Machine-learning estimates, not calculations

{"formula": "P63/mmc Ti2GaC(0001) on C2/c Nb2O5(100)", "xc": "ML-predicted r2SCAN+rVV10", "remark": "this method failed a lab check: work of separation", "work of separation [J/m²]": 4.42}
{"formula": "tetragonal NbPd3 (001)/half-Heusler DyNiSb (100)", "xc": "ML-predicted r2SCAN+rVV10", "remark": "this method failed a lab check: work of separation", "work of separation [J/m²]": 3.23}
{"formula": "hexagonal Zr (0001)/hexagonal ScTe (10-11)", "xc": "ML-predicted r2SCAN+rVV10", "work of separation [J/m²]": 2.36}
{"formula": "AuCu3-type TmIn3 (110)/TiO2 (110) (P42/mnm)", "xc": "ML-predicted r2SCAN+rVV10", "remark": "this method failed a lab check: work of separation", "work of separation [J/m²]": 1.61}
{"formula": "Fm-3m Pt(100) on Fm-3m ZrN(100)", "xc": "ML-predicted r2SCAN+rVV10", "work of separation [J/m²]": 3.89}
{"formula": "orthorhombic PdSi (011)/tetragonal NbPd3 (112)", "xc": "ML-predicted r2SCAN+rVV10", "work of separation [J/m²]": 3.21}
{"formula": "Pm-3m HfRu(111) on Pnnm NiSb2(010)", "xc": "ML-predicted r2SCAN+rVV10", "work of separation [J/m²]": 3.22}
{"formula": "Pm-3m TiIr3(110) on P63/mcm Hf5Si3(10-10)", "xc": "ML-predicted r2SCAN+rVV10", "work of separation [J/m²]": 6.08}
{"formula": "fcc Pb (110)/tetragonal MgH2 (100)", "xc": "ML-predicted r2SCAN+rVV10", "remark": "this method failed a lab check: work of separation", "work of separation [J/m²]": 0.32}
{"formula": "antifluorite Rh2P (111)/tetragonal CuAlSe2 (101)", "xc": "ML-predicted r2SCAN+rVV10", "remark": "this method failed a lab check: work of separation", "work of separation [J/m²]": 1.19}
{"formula": "hexagonal NbB2 (0001)/trigonal SrZn2P2 (10-11)", "xc": "ML-predicted r2SCAN+rVV10", "remark": "this method failed a lab check: work of separation", "work of separation [J/m²]": 2.1}
{"formula": "I4/mcm W2B(001) on I-4 ZnIn2Te4(100)", "xc": "ML-predicted r2SCAN+rVV10", "remark": "this method failed a lab check: work of separation", "work of separation [J/m²]": 2.14}
{"formula": "trigonal ZrTe2 (0001)/orthorhombic La3TaO7 (110)", "xc": "ML-predicted r2SCAN+rVV10", "remark": "this method failed a lab check: work of separation", "work of separation [J/m²]": 0.56}
{"formula": "P21/m Bi2In4S9(100) on I-42d CuAlSe2(110)", "xc": "ML-predicted r2SCAN+rVV10", "work of separation [J/m²]": 0.49}
{"formula": "fcc Pt (110)/hexagonal CdS (11-20)", "xc": "ML-predicted r2SCAN+rVV10", "remark": "this method failed a lab check: work of separation", "work of separation [J/m²]": 1.94}
{"formula": "orthorhombic V6Si5 (010)/cubic Ag2O (100)", "xc": "ML-predicted r2SCAN+rVV10", "remark": "this method failed a lab check: work of separation", "work of separation [J/m²]": 3.87}
{"formula": "Co(0001) on C-ended W2C(110) (ζ-Fe2N structure)", "xc": "ML-predicted r2SCAN+rVV10", "remark": "this method has passed no lab check, and failed one on pairs that react", "work of separation [J/m²]": 3.54}
{"formula": "Immm K2PtS2(001) on Fm-3m LiI(110)", "xc": "ML-predicted r2SCAN+rVV10", "work of separation [J/m²]": 0.25}
{"formula": "tetragonal Mo5Si3 (110)/B20 PdGa (110)", "xc": "ML-predicted r2SCAN+rVV10", "work of separation [J/m²]": 3.57}
{"formula": "rock salt-structured BaO (001)–Bi (0001) interface", "xc": "ML-predicted r2SCAN+rVV10", "remark": "this method failed a lab check: a work of adhesion's change between two substrates", "work of separation [J/m²]": 0.39}
{"formula": "CrB-type NiB (010)/tetragonal SnO2 (110)", "xc": "ML-predicted r2SCAN+rVV10", "remark": "this method failed a lab check: work of separation", "work of separation [J/m²]": 1.26}
{"formula": "tetragonal Nb4O5 (100)/hexagonal Nb2AlC (0001)", "xc": "ML-predicted r2SCAN+rVV10", "work of separation [J/m²]": 3.82}
{"formula": "tetragonal CuAl2 (211)/L12 NbRh3 (110)", "xc": "ML-predicted r2SCAN+rVV10", "work of separation [J/m²]": 4.93}
{"formula": "monoclinic As2Se3 (010)/rhombohedral KErS2 (10-14)", "xc": "ML-predicted r2SCAN+rVV10", "work of separation [J/m²]": 0.38}